Machine-learning estimates, not calculations

Compound; Case; Functional; Migration barrier [eV]
rutile tin dioxide; diffusion of interstitial tellurium, net charge 0; estimated HSE06; 0.57